Machine-learning estimates for materials that may not exist.

## amorphous Co63Ge37 oxide
ML-r²SCAN with HSE06's shift results
remark: a learned potential made the glass; this method failed a lab check
predicted Tauc gap: 4.03 eV

## AgTaS$_{2}$ (silver tantalum sulfide) in P6$_{3}$/mmc, #194, (20-23)-oriented surface
ML-r2SCAN results
surface energy: 0.99 J/m2

## amorphous (ZnO)$_{0.628}$(GeO$_{2}$)$_{0.241}$(ZrO$_{2}$)$_{0.084}$(Ga$_{2}$O$_{3}$)$_{0.047}$
ML-r²SCAN+rVV10 results
remark: a learned potential made the glass
Young's modulus: 91 GPa

## interface of ZnSe$_{1-x}$Te$_{x}$ (x = 0.125) with In$_{0.5625}$Ga$_{0.4375}$As$_{0.25}$P$_{0.75}$ (substrate: GaAs$_{0.25}$P$_{0.75}$(110))
ML-HSE06+SOC results
remark: this method failed a lab check
electron barrier from the first layer into the second: -0.25 eV

## crystalline Hf$_{3}$NbC$_{4}$ gate electrode on hafnium silicate, interfacial oxygen 7 nm⁻²
ML-r2SCAN results
remark: a learned potential made the glass; this method failed a lab check
effective work function: 4.03 eV

## cubic lanthanum aluminate (110) covered by hexagonal lanthanum(0001)
ML-r²SCAN+rVV10 results
remark: this method failed a lab check
work of separation: 1.73 J/m²

## Ca-terminated calcium titanate (010)/palladium(111) interface
ML-r²SCAN+rVV10 results
remark: this method failed a lab check
work of separation: 1.15 J/m²

## Li2Ni3O6 in C2/m
ML-r2SCAN results
electronic permittivity: 7.06

## Ta$_{2}$VC$_{5}$ (tantalum vanadium carbide) in P6$_{3}$/mmc, #194
ML-r2SCAN results
formation energy: -0.25 eV/atom

## Er$_{2}$HfS$_{5}$ (erbium hafnium sulfide) in Pnma, #62, Mn$_\text{Hf}$ center
ML-HSE06 results
remark: further charges may be stable; 4f levels left out
transition level above valence band (0/-1): 0.41 eV

## Li2MgSiO4 in Pc, (010) surface
ML-r2SCAN results
ionization potential: 6.03 eV

## two-layer In$_{2}$Te$_{5}$
ML-r²SCAN+rVV10 results
remark: this method failed a lab check
work of separation: 0.283 J/m²

## niobium monosulfide in contact with SiGe(110)
ML-r²SCAN with HSE06 band edges results
remark: this method failed a lab check
electron barrier: 0.52 eV

## interface of PbZr$_{x}$Ti$_{1-x}$O$_{3}$ (x = 0.5) with lead metastannate (substrate: KTaO$_{3}$(001))
an ML model of a dielectric-dependent hybrid+SOC results
remark: this method failed a lab check
hole barrier from the first layer into the second: 0.46 eV

## amorphous Sb$_{7}$Te$_{50}$Se$_{43}$
ML-r²SCAN+rVV10 results
remark: a learned potential made the glass
Young's modulus: 17.5 GPa

## In$_{4}$SbP$_{3}$ in Amm2, #38
ML-r²SCAN+rVV10 results
formation energy: -0.26 eV/atom

## 1:2 ordered perovskite Nb$_{2}$MgBa$_{3}$O$_{9}$, Rh$_\text{Nb}$ center, growth conditions most conducive to defect formation
ML-r²SCAN with HSE06 band edges results
remark: further charges may be stable
formation energy with Fermi level in mid gap: -0.29 eV

## Al$_{2}$Cr$_{2}$RhF$_{13}$ (aluminum chromium rhodium fluoride) in R32, #155
ML-HSE06 results
predicted band gap: 3.64 eV

## interface of In$_{0.1875}$Al$_{0.25}$Ga$_{0.5625}$As with Al$_{0.6875}$Ga$_{0.3125}$As$_{0.6875}$Sb$_{0.3125}$ (substrate: GaAs(001))
ML-HSE06+SOC results
remark: this method failed a lab check
electron barrier from the first layer into the second: 0.13 eV

## BiSb$_{2}$Te$_{3}$(010) surface in Immm, #71
ML-r2SCAN results
work function: 4.26 eV

## amorphous (SiO$_{2}$)$_{0.684}$(K$_{2}$O)$_{0.243}$(B$_{2}$O$_{3}$)$_{0.072}$
ML-r2SCAN results
remark: a learned potential made the glass
static dielectric constant: 5.68

## Dy2Ni6Sn2P3 in P-1
ML-r²SCAN, quasi-harmonic to first order results
mean linear thermal expansion at 300 K by r2SCAN: 12.9 10⁻⁶/K

## amorphous (MgO)$_{0.764}$(Ta$_{2}$O$_{5}$)$_{0.124}$(SiO$_{2}$)$_{0.112}$
ML-r2SCAN results
remark: a learned potential made the glass
formation energy: -2.93 eV/atom

## amorphous (WO$_{3}$)$_{0.519}$(ZrO$_{2}$)$_{0.4}$(Li$_{2}$O)$_{0.081}$
ML-r2SCAN results
remark: a learned potential made the glass
static dielectric constant: 13.8